None of the values below was calculated or measured; each is a machine-learned estimate of what the named method would yield. Some random noise has been added.

The estimated HSE06 value of the pair binding energy for the S-on-O substitution and Ca substituting for Be side by side in BeO (remark: all defects neutral) is about -0.1 eV.
The value we adopt for the estimated HSE06 neutral-state binding energy of interstitial Cl trapped at the V_Be defect in BeO (P63mc) is about 7.1 eV.
This section concerns an extra F atom between lattice sites at an interface site in the WP2/Si(111) stack (remark: an idealized interface), whose interfacial dopant segregation energy in estimated r2SCAN is -1.6 eV.
The estimated HSE06 value of the association energy (energy released on pairing, with all species neutral) for the nearest-neighbour configuration of a single Ba atom replacing Ge and an interstitial Au atom in SiGe, ordered as zinc blende (the real alloy is random) is 2.6 eV.
The estimated HSE06 number for the pair stabilization energy (energy saved by combining two neutral defects into a neutral complex) of the Fe interstitial as a nearest neighbour of the Br_O substitutional defect in cuprite Cu2O is about 0.95 eV.
Note on substitutional Bi on the Si site at the junction of amorphous Al0.6Si0.4O1.7 and Si(001) (remark: an idealized interface; a learned potential made the glass): segregation energy per atom (most stable interface position minus a position inside the semiconductor) with estimated r2SCAN is about -0.6 eV.
Within the estimated HSE06 approximation, the complex binding energy (sum of the two neutral formation energies minus that of the neutral pair) for B occupying one Ge site and interstitial Al side by side in SiGe, ordered as zinc blende (the real alloy is random) takes the value 1.5 eV.
If you need the work of separation for the Rh(111)-on-HfO2(001) (tetragonal zirconia structure) interface carrying 0.42 ML of Cr (remark: not checked against measurements), estimated r2SCAN gives 1.86 J/m2.
Estimated HSE06 | Co at a site normally held by Si and a single F atom replacing Si in adjacent positions in the SiGe, ordered as zinc blende (the real alloy is random) lattice | binding energy (neutral pair relative to its separate neutral parts, positive if bound) | about 1.1 eV
For Mo at an interstitial site paired with an extra Ti atom between lattice sites at nearest-neighbour distance in α-Al2O3 (remark: all defects neutral), the defect-defect binding energy expected from estimated HSE06 is 1.4 eV.
Here the relaxed work of separation (impurity left on the energetically preferred surface) for TiN(001) on M′-fergusonite-type YTaO4(010) with Mg at 7.5 atoms per nm² trapped beneath the film (remark: this method failed a lab check: a work of adhesion's change between two substrates) is given by estimated r2SCAN+rVV10 as about 0.7 J/m².
Our estimated r2SCAN+rVV10 estimate of the relaxed separation work for Zn(0001) on anti-CdI2-type Ta2C(01-12) with 5.5e14 atoms/cm² of Cl where the two meet (remark: this method has passed no lab check, and failed one on pairs that react) is 0.6 J/m².
For interstitial Ru at the buried interface of Ni3Si-covered SiGe(001) (remark: an idealized interface), estimated r2SCAN gives the dopant segregation energy (best interface site relative to the semiconductor interior, negative if the interface is preferred) as -2.5 eV.
For C at a site normally held by Si where amorphous Sc0.9Hf0.1O1.55 meets Si(001) (remark: an idealized interface; a learned potential made the glass), the segregation energy expected from estimated r2SCAN is -0.9 eV.
Evaluating the binding energy (drop in energy from two distant neutral defects to one neutral pair) for a complex of substitutional Ga on the Ge site and interstitial B at nearest-neighbour separation in Ge (Fd-3m) with estimated HSE06 gives 1.4 eV.
System: the Zr_i defect located at the Si(110)/Ca5Ge3 boundary (remark: an idealized interface); functional: estimated r2SCAN; dopant segregation energy: -1.0 eV.
The estimated HSE06 binding energy (separated minus paired, all defects neutral) for the W_Ge substitutional defect as a nearest neighbour of a single Fe atom replacing Ge in SiGe (F-43m) is 0.6 eV.
Turning to a pair of adjacent defects in SiGe, ordered as zinc blende (the real alloy is random) comprising a single F atom replacing Ge and the Au_i defect, the estimated HSE06 pair binding energy (energy of the isolated neutral defects minus that of the neutral pair) amounts to 3.4 eV.
